Neural-network predictions (not calculations)

Formula  Symmetry  Method  Mean imaginary dielectric constant ε₂ due to interband transitions at wavelengths of 800 to 2500 nm
ruthenium titanium antimonide (Ru$_{2}$TiSb)  I4/mmm  ML-r2SCAN+rVV10  8.5